CaO2 in Pnnm by ML-r²SCAN, quasi-harmonic to first order → α$_V$/3 at 300 K (r2SCAN) 11.8 ppm/K
TaNbPd in P4/nmm, #129 by ML-r²SCAN, quasi-harmonic to first order → α$_V$/3 at 300 K (r2SCAN) 7.4 ppm/K
YNi$_5$Pd$_2$ in Immm, #71 by ML-r²SCAN, quasi-harmonic to first order → α$_V$/3 at 300 K (r2SCAN) 12.3 ppm/K
Ta$_2$Nb$_5$Pd in I4/mmm, #139 by ML-r²SCAN, quasi-harmonic to first order → α$_V$/3 at 300 K (r2SCAN) 6.7 ppm/K
Ta$_5$Y$_6$ in Cmmm, #65 by ML-r²SCAN, quasi-harmonic to first order → α$_V$/3 at 300 K (r2SCAN) 8.3 ppm/K
Mg$_3$O$_2$Se in P6$_3$/mcm, #193 by ML-r²SCAN, quasi-harmonic to first order → α$_V$/3 at 300 K (r2SCAN) 12.8 ppm/K
Ca$_3$ScAlSb$_4$ in Pnma, #62 by ML-r²SCAN+rVV10 → average linear thermal expansion coefficient at 300 K 12.8 ppm/K
Li$_3$Al$_2$B$_5$O$_{15}$ in Pbam, #55 by ML-r²SCAN, quasi-harmonic to first order → α$_V$/3 at 300 K (r2SCAN) 5.4 ppm/K
LiEu$_2$LuSi$_2$O$_8$F$_2$ in P2$_1$, #4 by ML-r²SCAN, quasi-harmonic to first order → α$_V$/3 at 300 K (r2SCAN) 7.7 ppm/K
Cu$_2$Au$_6$Zn$_3$Si$_2$ in Pmma, #51 by ML-r²SCAN, quasi-harmonic to first order → α$_V$/3 at 300 K (r2SCAN) 17.8 ppm/K
YMoP in P$\bar{6}$2m, #189 by ML-r2SCAN meta-GGA → average linear thermal expansion coefficient at 300 K 8.1 ppm/K
δ-Ni$_3$Sb by ML-r²SCAN, quasi-harmonic to first order → α$_V$/3 at 300 K (r2SCAN) 14.5 ppm/K
Gd$_2$ZrO$_5$ in Pnma, #62 by ML-r2SCAN meta-GGA → average linear thermal expansion coefficient at 300 K 7.4 ppm/K
Sr$_2$La$_3$Sb$_3$Te$_6$O$_7$ in P4/nmm, #129 by ML-r2SCAN meta-GGA → average linear thermal expansion coefficient at 300 K 15.6 ppm/K
LaC$_4$ in C2/m, #12 by ML-r²SCAN, quasi-harmonic to first order → α$_V$/3 at 300 K (r2SCAN) 8.8 ppm/K
BeAl2C2 in P-3m1 by ML-r²SCAN, quasi-harmonic to first order → α$_V$/3 at 300 K (r2SCAN) 6.8 ppm/K